Rough figures, taken from calculations and perturbed at random

approximate HSE06 hybrid DFT predicts that the Y–Ti complex (YHf–TiHf) in o-hafnium dioxide (space group Pca21, No. 29) (remark: the host may rearrange around Ti_Hf–Y_Hf(+1); the host may rearrange around Ti_Hf(+2); the host may rearrange around Y_Hf(+1)) has a binding energy (positive if they attract) (Fermi level at the host's own trapped hole's level) of 0.24 eV.